Values estimated by a neural network

When CsTi2(AsO4)3 (R-3c, #167) is calculated with ML-r²SCAN shifted to the HSE06 gap, the efficiency of an ideal solar cell 0.5 μm thick by direct absorption is 0.0 %.

We ran ML-r²SCAN shifted to the HSE06 gap + SOC on CaSeF6 (C2/m, #12) and found that its efficiency of an ideal solar cell 0.5 μm thick by direct absorption is 0.0 %.